* ordered In0.75Al0.25As in P-43m, Mg dopant on an Al site: ML-DD-RSH-CAM (remark: further charges may be stable) transition level above valence band (0/-1) 0.0 eV
* calcium gallium phosphide Ca3Ga2P4 in C2/c, Mg dopant on a Ga site: ML-HSE06 (remark: further charges may be stable) transition level above valence band (0/-1) 0.0 eV
* gallium aluminum oxide Ga5AlO9 in P-3, Cu dopant on an Al site: ML-r²SCAN with HSE06 band edges (remark: further charges may be stable) transition level above valence band (0/-1) 2.9 eV
* scandium sesquisulfide in C2/m, Mg dopant on a Sc site: ML-r²SCAN with HSE06 band edges (remark: further charges may be stable) transition level above valence band (0/-1) 0.1 eV
* rhodium tin sulfide RhSnS in P21/c, Zn dopant on a S site: ML-HSE06 (remark: further charges may be stable) transition level above valence band (0/-1) 0.2 eV
* Ba2Zn(BO3)F3 in R3m, F vacancy: ML-r²SCAN with HSE06 band edges (remark: further charges may be stable) transition level above valence band (0/-1) 5.0 eV
* scandium nickel antimonide ScNiSb in F-43m, N dopant on a Sb site: ML-HSE06 (remark: further charges may be stable) transition level above valence band (0/-1) 0.1 eV
* monoclinic double perovskite NbInSr2O6, Li dopant on a Sr site: ML-r²SCAN with HSE06 band edges (remark: further charges may be stable) transition level above valence band (0/-1) 1.0 eV
* Ni2Re3Ge2HS6 in Pbcm, Sb dopant on a H site: ML-r²SCAN+rVV10 with HSE06 band edges (remark: further charges may be stable) transition level above valence band (0/-1) 0.9 eV
* bismuth(III) phosphate in P21/m, Sn dopant on a Bi site: ML-r²SCAN with HSE06 band edges (remark: further charges may be stable) transition level above valence band (0/-1) 2.4 eV
* BeAg2SiSe4 in I-4, Si on the Se site: ML-HSE06 (remark: further charges may be stable) transition level above valence band (0/-1) 1.3 eV
* Ga2ZnSiAs4 in I-42m, C dopant on an As site: ML-HSE06 (remark: further charges may be stable) transition level above valence band (0/-1) 0.0 eV
* strontium metavanadate in C2/m, native vanadium interstitial: ML-r²SCAN with HSE06 band edges (remark: further charges may be stable) transition level above valence band (0/-1) 3.5 eV
* Ga5As3Se3 in Pmm2, Se-site vacancy: ML-DD-RSH-CAM (remark: further charges may be stable) transition level above valence band (0/-1) 1.2 eV
* Bi2Te2O5(TeO3)2 in P21/c, Sb on Te's site: ML-HSE06 (remark: further charges may be stable) transition level above valence band (0/-1) 1.1 eV
* ordered Ga0.125Al0.875N in Cm, C dopant on a N site: ML-HSE06 (remark: further charges may be stable) transition level above valence band (0/-1) 1.6 eV
* AgInTeSe in Cc, Mg on In's site: ML-DD-RSH-CAM (remark: further charges may be stable) transition level above valence band (0/-1) 0.0 eV
* Ti2Tb2O5S2 in I4/mmm, Al dopant on a Ti site: ML-HSE06 (remark: further charges may be stable; 4f levels left out) transition level above valence band (0/-1) 0.0 eV
* TeAgScSe3 in P21/m, Ag-site vacancy: ML-r²SCAN+rVV10 with HSE06 band edges (remark: further charges may be stable) transition level above valence band (0/-1) 0.0 eV
* Mg2SnHfP4 in P21, P vacancy: ML-DD-RSH-CAM (remark: further charges may be stable) transition level above valence band (0/-1) 1.4 eV
* strontium gallium arsenide Sr3Ga2As4 in C2/c, As-site vacancy: ML-DD-RSH-CAM (remark: further charges may be stable) transition level above valence band (0/-1) 0.8 eV
* ordered K2Rb0.5Na1.5ZnP2 in P1, C dopant on a P site: ML-r²SCAN with HSE06 band edges (remark: further charges may be stable) transition level above valence band (0/-1) 1.4 eV
* InGa7As8 in F-43m, Mg on Ga's site: ML-r²SCAN with HSE06 band edges (remark: further charges may be stable) transition level above valence band (0/-1) 0.0 eV
* bismuth terbium oxide BiTbO3 in Pna21, N dopant on an O site: ML-r²SCAN with HSE06 band edges (remark: further charges may be stable; 4f levels left out) transition level above valence band (0/-1) 1.2 eV
* strontium bismuth zirconium oxide Sr8BiZr7O24 in P-1, O-site vacancy: ML-DD-RSH-CAM (remark: further charges may be stable) transition level above valence band (0/-1) 2.3 eV
* MoErO4Br in P21/c, O on the Br site: ML-HSE06 (remark: further charges may be stable; 4f levels left out) transition level above valence band (0/-1) 1.4 eV
* Ga8As7P in F-43m, Fe on Ga's site: ML-HSE06 (remark: further charges may be stable) transition level above valence band (0/-1) 0.5 eV
* AgScO2 in R-3m, N on O's site: ML-r²SCAN with HSE06 band edges (remark: further charges may be stable) transition level above valence band (0/-1) 1.1 eV
* barium lanthanum niobium oxide Ba2LaNbO6 in P21/c, La on the Nb site: ML-r²SCAN with HSE06 band edges (remark: further charges may be stable) transition level above valence band (0/-1) 1.1 eV
* AlAgTeSe in I212121, N dopant on a Te site: ML-r²SCAN+rVV10 with HSE06 band edges (remark: further charges may be stable) transition level above valence band (0/-1) 0.1 eV
* thallium lutetium telluride TlLuTe2 in R-3m, N dopant on a Te site: ML-HSE06 (remark: further charges may be stable) transition level above valence band (0/-1) 0.0 eV
* gold hafnium telluride Au2HfTe3 in C2/m, Hf-site vacancy: ML-HSE06 (remark: further charges may be stable) transition level above valence band (0/-1) 0.1 eV